# Values estimated by a neural network for real and hypothetical materials (not calculations)

* Mn2Pd2O7 in Fd-3m: ML-r²SCAN+U vibrational contribution to the free energy at 50 K 70 meV/atom
* K₂Na₃As₅S₁₅ in P6₃/mcm, hexagonal: ML-r2SCAN vibrational contribution to the free energy at 50 K 35 meV/atom
* Y3Mg11 in Immm: ML-r2SCAN vibrational contribution to the free energy at 50 K 31 meV/atom
* Zn2MnSiO6 in P21: ML-r2SCAN vibrational contribution to the free energy at 50 K 78 meV/atom
* LiGa(OH)4 in Pnma: ML-r2SCAN vibrational contribution to the free energy at 50 K 169 meV/atom
* LaPtSb in P-6m2, hexagonal: ML-r²SCAN+rVV10 vibrational contribution to the free energy at 50 K 18 meV/atom
* Ag₄HfSe₄ in R3, rhombohedral: ML-r²SCAN+rVV10 vibrational contribution to the free energy at 50 K 18 meV/atom
* BaSrMgS₃ in Pnma, orthorhombic: ML-r²SCAN+rVV10 vibrational contribution to the free energy at 50 K 34 meV/atom
* Mg₅Al₂Zn₃NiO₁₃ in P2₁/c, monoclinic: ML-r²SCAN+U vibrational contribution to the free energy at 50 K 75 meV/atom
* CaSb₂S₃Br₂ in C2/c, monoclinic: ML-r²SCAN+rVV10 vibrational contribution to the free energy at 50 K 28 meV/atom
* LiMnN₅ in C2/c, monoclinic: ML-r²SCAN+U vibrational contribution to the free energy at 50 K 94 meV/atom
* Nb₂RuC₂ in P4/mnc, tetragonal: ML-r2SCAN vibrational contribution to the free energy at 50 K 64 meV/atom
* LaPS₄ in I4₁/acd, tetragonal: ML-r²SCAN+rVV10 vibrational contribution to the free energy at 50 K 45 meV/atom
* Sr₂HgTeO₆ in P2₁/c, monoclinic: ML-r2SCAN vibrational contribution to the free energy at 50 K 54 meV/atom
* La₂YGaPoO₅ in Cc, monoclinic: ML-r2SCAN vibrational contribution to the free energy at 50 K 48 meV/atom
* Sm2Si2O7 in P21/c: ML-r2SCAN vibrational contribution to the free energy at 50 K 82 meV/atom